Crystal	Symmetry	System	Functional	Remark	Result
CuThCl6	C2/m, #12	-	ML-r2SCAN+rVV10	-	mh* 5 mₑ
Al16Sb2Te3As16	Pnnm, #58	(0 1 0) facet	ML-RPBE	-	energy of adsorption of OH (GGA-RPBE) 0.0 eV
Y4CuAu3Si4	P63/mmc	neutral Au vacancy, Au-rich	ML-r²SCAN	-	defect formation enthalpy ΔHf 1.9 eV
2L-Ti2AsS2	-	-	ML-r2SCAN+rVV10	this method failed a lab check	energy per unit area required to separate the layers 0.37 J/m2
Na2PSe2S	C2/m, #12	interstitial sulfur	ML-r2SCAN with HSE06 band edges	further charges may be stable	ε(+/0) − Ev 0.4 eV
LaThSbTe	R3m	(0001) surface	ML-r2SCAN+rVV10	-	specific surface energy 1.1 J/m2
Ba4NbSn3Ge5P3N20	P-1, #2	-	ML-HSE	-	predicted bandgap 2.9 eV
SiO2-Al2O3-B2O3 glass (molar ratio 83.7:8.7:7.6)	-	-	ML-r²SCAN	a learned potential made the glass	static k value 4.1
2L-ZrCuSe3	-	-	ML-r2SCAN+rVV10	this method failed a lab check	energy per unit area required to separate the layers 0.34 J/m2
Na11Zr24N36	P-31m, #162	-	ML-r²SCAN	-	modulus of elasticity in shear 80 GPa
interface between crystalline HfMgC2 and a-SiO2	-	-	ML-r²SCAN	a learned potential made the glass	unrelaxed W_sep 2.2 J/m2
GaAs0.8125Sb0.1875/In0.125Ga0.875As0.9375P0.0625 on In0.125Al0.875As(001)	-	-	ML-HSE06 with spin–orbit coupling	this method failed a lab check	valence band offset of GaAs0.8125Sb0.1875 with respect to In0.125Ga0.875As0.9375P0.0625 0.2 eV
C3H10BF4N	P21/m	-	ML-r2SCAN+rVV10	-	modulus of elasticity in shear 7 GPa
ZnMgSe (Zn content 43.75%)–Al0.4375Ga0.5625As0.6875P0.3125 heterointerface, strained to GaAs (001)	-	-	ML-HSE06 with spin–orbit coupling	this method failed a lab check	conduction band offset of Al0.4375Ga0.5625As0.6875P0.3125 with respect to Zn0.4375Mg0.5625Se 0.1 eV
Zn3MgS4	I-42m, #121	sulfur diffusing interstitially, path: the easiest	ML-r2SCAN on a learned potential's paths	-	migration energy 0.5 eV
La2Zn3In2	C2/m, #12	-	ML-r²SCAN	-	bare plasma frequency ωpl 3.6 eV